Estimated by a model fitted to DFT

1. rhenium(10-10) grown on niobium tetratelluride (111): ML-predicted r2SCAN+rVV10 work of separation 2.8 J/m²
2. magnesium titanate (0001) grown on ε-GaSe(0001): ML-predicted r2SCAN+rVV10 work of separation 0.4 J/m²
3. P6/mmm NbAu2(11-20) on Pm-3m SrTl(110): ML-predicted r2SCAN+rVV10 work of separation 2.4 J/m²
4. F-43m InAs(110) on Pm-3m BaZrO3(100): ML-predicted r2SCAN+rVV10 work of separation 0.7 J/m²
5. C2/m TiO(201) on Pm-3m BaZrO3(100): ML-predicted r2SCAN+rVV10 (remark: this method failed a lab check: work of separation) work of separation 2 J/m²
6. SrPd5(10-10) grown on iron carbide (010): ML-predicted r2SCAN+rVV10 work of separation 4.3 J/m²
7. copper(111) grown on ScPdSb(110): ML-predicted r2SCAN+rVV10 (remark: this method failed a lab check: work of separation) work of separation 2.4 J/m²
8. Co2MnGa(110) grown on titanium ditelluride (0001): ML-predicted r2SCAN+rVV10 work of separation 1.2 J/m²